Q: What does ML-r²SCAN give for CuRuTeO6 [C2/c]?
A: The rigidity modulus is 45.2 GPa.

Task: estimate the ML-r²SCAN+U result for NdMg4AlCuO8 [P1].
Answer: rigidity modulus 77 GPa

Task: estimate the ML-r²SCAN+U result for GdCa2O5 [Pbam].
Answer: rigidity modulus 50 GPa

Task: estimate the ML-r²SCAN+U result for Fr2LiCoF6 (francium lithium cobalt fluoride) [Cmcm].
Answer: rigidity modulus 15.9 GPa